Crystal; Symmetry; Case; Method; Result
6H SiC(10-10) on Pbam Bi2Al4O9(010); -; -; ML-r²SCAN+rVV10 with HSE06 band edges; hole barrier from the film into the substrate 1.27 eV
Hf; P63/mmc; dilute B solute; ML-r2SCAN; ΔH_sol (elemental solute reference) 0.30 eV